compound, symmetry, theory, plasma frequency [eV]
Sr6PdGa, Pmma, ML-r²SCAN, 1.85